Surrogate-model predictions

Task: estimate the estimated HSE06 hybrid DFT result for Ta on Ga's site next to interstitial Co in wurtzite GaN (P63mc).
Answer: binding energy (positive if they attract) (Fermi level at the valence band's top) -1.8 eV

Task: estimate the ML-predicted HSE06 hybrid DFT result for the sulfur–beryllium complex (S_O–Beᵢ) in monoclinic HfO₂ (P2₁/c, no. 14).
Answer: binding energy (positive if they attract) (S_O(0) + Be_i(-2) → S_O–Be_i(-2)) 0.67 eV

Q: What does ML-HSE06 hybrid DFT give for the arsenic–tellurium complex (AsGe–TeGe) in Ge?
A: The binding energy (positive if they attract) (As_Ge(+1) + Te_Ge(+2) + e⁻ → As_Ge–Te_Ge(+2)) is -0.25 eV.

Q: What does estimated HSE06 hybrid DFT give for the aluminum–titanium complex (AlIn–TiIn) in InP?
A: The binding energy (positive if they attract) (Al_In(0) + Ti_In(+1) → Al_In–Ti_In(+1)) is -0.05 eV.

Task: estimate the surrogate HSE06 hybrid DFT result for the titanium–titanium complex (TiZr–TiZr) in baddeleyite (ZrO₂).
Answer: binding energy (positive if they attract) (Ti_Zr(-1) + Ti_Zr(0) → Ti_Zr–Ti_Zr(-1)) 0.14 eV

Task: estimate the surrogate HSE06 hybrid DFT result for the phosphorus–lithium complex (P_La–Liᵢ) in A-La₂O₃.
Answer: binding energy (positive if they attract) (Fermi level at the conduction band's bottom) 1.39 eV

Q: What does ML-HSE06 hybrid DFT give for the silicon–silicon complex (Siᵢ–Siᵢ) in Si?
A: The binding energy (positive if they attract) (Si_i(0) + Si_i(0) → Si_i–Si_i(0)) is 3.64 eV.

Task: estimate the surrogate HSE06 hybrid DFT result for the carbon–sodium complex (C_In–Naᵢ) in c-In₂O₃.
Answer: binding energy (positive if they attract) (C_In(+1) + Na_i(+1) + 2 e⁻ → C_In–Na_i(0)) 0.54 eV

Task: estimate the ML-HSE06 hybrid DFT result for the chlorine–hydrogen complex (Cl_N–Hᵢ) in zinc blende BN.
Answer: binding energy (positive if they attract) (Fermi level at the valence band's top) -1.16 eV

Task: estimate the ML-estimated HSE06 hybrid DFT result for the calcium–zirconium complex (CaSi–ZrSi) in alpha-quartz SiO₂.
Answer: binding energy (positive if they attract) (Ca_Si(0) + Zr_Si(0) → Ca_Si–Zr_Si(0)) 1.27 eV

Task: estimate the surrogate HSE06 hybrid DFT result for the arsenic–tantalum complex (AsO–TaGe) in alpha-quartz GeO₂ (P3₁21, no. 152).
Answer: binding energy (positive if they attract) (As_O(+1) + Ta_Ge(+1) → As_O–Ta_Ge(+2)) -0.41 eV

Task: estimate the ML-predicted HSE06 hybrid DFT result for the iron–hydrogen complex (Feᵢ–Hᵢ) in monoclinic Ga₂O₃.
Answer: binding energy (positive if they attract) (Fermi level at the conduction band's bottom) 0.31 eV

Task: estimate the estimated HSE06 hybrid DFT result for the beryllium–niobium complex (BeSi–NbSi) in 3C-SiC.
Answer: binding energy (positive if they attract) (between neutral defects) 2.31 eV

Task: estimate the ML-estimated HSE06 hybrid DFT result for the aluminum–oxygen complex (AlGa–OIn) in InGaZnO₄ (P2/m, no. 10) (ordered alloy).
Answer: binding energy (positive if they attract) (between neutral defects) 0.15 eV

Q: What does estimated HSE06 hybrid DFT give for the silver–molybdenum complex (AgGa–MoGa) in CuAu-I ordered In₀.₅Ga₀.₅As (P-4m2, no. 115) (ordered alloy)?
A: The binding energy (positive if they attract) (Ag_Ga(-1) + Mo_Ga(+1) → Ag_Ga–Mo_Ga(0)) is 0.34 eV.

Q: What does ML-HSE06 hybrid DFT give for the sulfur–iron complex (S_N–Feᵢ) in AlN?
A: The binding energy (positive if they attract) (Fermi level at the valence band's top) is -1.55 eV.

Task: estimate the ML-predicted HSE06 hybrid DFT result for the nitrogen–sodium complex (N_O–Naᵢ) in rutile (TiO₂).
Answer: binding energy (positive if they attract) (N_O(+5) + Na_i(+1) → N_O–Na_i(+6)) 0.03 eV

Task: estimate the estimated HSE06 hybrid DFT result for the magnesium–niobium complex (MgAl–NbAl) in sapphire (Al₂O₃).
Answer: binding energy (positive if they attract) (Fermi level at the valence band's top) 0.04 eV

Q: What does estimated HSE06 hybrid DFT give for B on Si's site next to interstitial vanadium (V, which isn't a vacancy) in β-Si3N4 (P63/m)?
A: The binding energy (positive if they attract) (B_Si(-1) + vanadium_i(+2) → B_Si–vanadium_i(+1)) is 2.3 eV.

Task: estimate the ML-estimated HSE06 hybrid DFT result for the carbon–yttrium complex (CGa–YGa) in GaAs.
Answer: binding energy (positive if they attract) (C_Ga(0) + Y_Ga(0) → C_Ga–Y_Ga(0)) 0.44 eV